Estimated by a model fitted to DFT

{"compound": "m-HfO2", "system": "nearest-neighbour configuration of an extra N atom between lattice sites and the N_i defect", "method": "surrogate HSE06", "binding energy in the neutral charge state [eV]": 1.87}
{"compound": "alpha-Al2O3", "space_group": "R-3c", "system": "substitutional titanium on the aluminum sublattice next to an extra, interstitial sodium atom", "method": "ML-predicted HSE06", "charge-neutral pair binding energy [eV]": 2.69}
{"compound": "SiC", "space_group": "P63mc", "system": "As_C bound to a nearest-neighbour C vacancy [0], 4H", "method": "ML-predicted r2SCAN", "hopping barrier for long-range diffusion [eV]": 4.63}